Task: estimate the ML-r2SCAN with HSE06 band edges result for a sulfur vacancy defect in Li$_{3}$CaCuS$_{3}$ (P1) (in the growth limit that most favours this defect) (remark: further charges may be stable).
Answer: formation energy with Fermi level in mid gap 2.93 eV

Q: What does ML-r2SCAN with HSE06 band edges give for silver-site holmium in AgInSiS$_{4}$ (I$\bar{4}$) (in the growth limit that most favours this defect) (remark: further charges may be stable)?
A: The formation energy with Fermi level in mid gap is 1.85 eV.

Task: estimate the ML-r2SCAN with HSE06 band edges result for germanium-site thallium in MnGeO$_{3}$ (C2/c) (in the growth limit that most favours this defect) (remark: further charges may be stable).
Answer: formation energy with Fermi level in mid gap 2.43 eV

Q: What does an ML model of the study of a defect (r2SCAN, against HSE06's band edges) give for an interstitial hydrogen atom in RaAg$_{2}$GeS$_{4}$ (I222) (remark: further charges may be stable)?
A: The defect's formation energy in mid-gap, under the growth that favours it is 1.62 eV.

Task: estimate the ML-r2SCAN+rVV10 with HSE06 band edges result for sulfur-site fluorine in MgGa$_{2}$Se$_{2}$S$_{2}$ (R$\bar{3}$m) (in the growth limit that most favours this defect) (remark: further charges may be stable).
Answer: formation energy with Fermi level in mid gap 1.17 eV

Q: What does ML-r2SCAN with HSE06 band edges give for a nitrogen self-interstitial in LiAlW$_{4}$Si$_{7}$N$_{16}$ (R$\bar{3}$m) (in the growth limit that most favours this defect) (remark: further charges may be stable)?
A: The formation energy with Fermi level in mid gap is 4.30 eV.

Task: estimate the ML-r2SCAN with HSE06 band edges result for oxygen-site chlorine in Sc$_{2}$Si$_{2}$O$_{7}$ (Fd$\bar{3}$m) (in the growth limit that most favours this defect) (remark: further charges may be stable).
Answer: formation energy with Fermi level in mid gap 3.06 eV

Q: What does ML-r2SCAN with HSE06 band edges give for germanium-site gallium in Ge(SeO$_{3}$)$_{2}$ (Pa$\bar{3}$) (in the growth limit that most favours this defect) (remark: further charges may be stable)?
A: The formation energy with Fermi level in mid gap is 0.24 eV.

Q: What does ML-r2SCAN+rVV10 with HSE06 band edges give for arsenic-site antimony in Li$_{3}$GdAs$_{2}$ (P$\bar{3}$m1) (in the growth limit that most favours this defect) (remark: further charges may be stable)?
A: The formation energy with Fermi level in mid gap is 0.09 eV.

Task: estimate the ML-r2SCAN+rVV10 with HSE06 band edges result for a gallium self-interstitial in AgAuGa$_{2}$Te$_{4}$ (I$\bar{4}$) (in the growth limit that most favours this defect) (remark: further charges may be stable).
Answer: formation energy with Fermi level in mid gap 1.91 eV

Q: What does ML-r2SCAN with HSE06 band edges give for an interstitial sodium atom in alpha-MgSO$_{4}$ (in the growth limit that most favours this defect) (remark: further charges may be stable)?
A: The formation energy with Fermi level in mid gap is 1.63 eV.

Task: estimate the ML-r2SCAN with HSE06 band edges result for strontium-site copper in tetragonal Sr$_{2}$ZnMoO$_{6}$ (in the growth limit that most favours this defect) (remark: further charges may be stable).
Answer: formation energy with Fermi level in mid gap 2.10 eV

Task: estimate the ML-r2SCAN with HSE06 band edges result for an interstitial hydrogen atom in BiRhSe (P2$_{1}$3) (in the growth limit that most favours this defect) (remark: further charges may be stable).
Answer: formation energy with Fermi level in mid gap 1.16 eV

Q: What does ML-r2SCAN with HSE06 band edges give for cadmium-site indium in Mg$_{2}$BeCdS$_{4}$ (I$\bar{4}$2m) (in the growth limit that most favours this defect) (remark: further charges may be stable)?
A: The formation energy with Fermi level in mid gap is -0.12 eV.

Task: estimate the ML model of the study of a defect (r2SCAN, against HSE06's band edges) result for an interstitial hydrogen atom in AgHg$_{2}$GaTe$_{4}$ (I$\bar{4}$2m) (remark: further charges may be stable).
Answer: defect's formation energy in mid-gap, under the growth that favours it 1.34 eV

Q: What does ML-r2SCAN with HSE06 band edges give for interstitial H in In2TeO6 (P321) (in the growth that favours it most) (remark: further charges may be stable)?
A: The formation energy with Fermi level in mid gap is -0.65 eV.

Task: estimate the ML model of the study of a defect (r2SCAN, against HSE06's band edges) result for interstitial H in CaLaAgSe2S (Pnma) (remark: further charges may be stable).
Answer: defect's formation energy in mid-gap, under the growth that favours it 1.70 eV

Task: estimate the ML model of the study of a defect (r2SCAN, against HSE06's band edges, with one trapped carrier's self-interaction removed) result for titanium-site silicon in CaTiO$_{3}$ (Pnma) (remark: further charges may be stable).
Answer: defect's formation energy in mid-gap, under the growth that favours it 0.62 eV

Task: estimate the ML model of the study of a defect (r2SCAN, against HSE06's band edges) result for silver-site manganese in Ag$_{2}$CdSiS$_{4}$ (I$\bar{4}$2m) (remark: further charges may be stable).
Answer: defect's formation energy in mid-gap, under the growth that favours it 0.37 eV

Task: estimate the ML-r2SCAN+rVV10 with HSE06 band edges result for an interstitial hydrogen atom in AgCuZnSnSe$_{4}$ (I$\bar{4}$) (in the growth limit that most favours this defect) (remark: further charges may be stable).
Answer: formation energy with Fermi level in mid gap 1.39 eV

Task: estimate the ML-r2SCAN with HSE06 band edges result for a silicon-on-zinc antisite in Zn$_{2}$Si$_{2}$As$_{3}$P (C2) (in the growth limit that most favours this defect) (remark: further charges may be stable).
Answer: formation energy with Fermi level in mid gap 1.60 eV

Task: estimate the ML-r2SCAN with HSE06 band edges result for lithium-site sodium in Li$_{2}$TaNbO$_{6}$ (R3) (in the growth limit that most favours this defect) (remark: further charges may be stable).
Answer: formation energy with Fermi level in mid gap 0.35 eV

Task: estimate the ML-r2SCAN with HSE06 band edges result for an oxygen self-interstitial in Zn$_{2}$MoO$_{6}$ (P2$_{1}$2$_{1}$2$_{1}$) (in the growth limit that most favours this defect) (remark: further charges may be stable).
Answer: formation energy with Fermi level in mid gap 2.06 eV

Q: What does ML-r2SCAN+rVV10 with HSE06 band edges give for an oxygen vacancy defect in VO(AsO$_{4}$) (P4/n) (in the growth limit that most favours this defect) (remark: further charges may be stable)?
A: The formation energy with Fermi level in mid gap is 0.43 eV.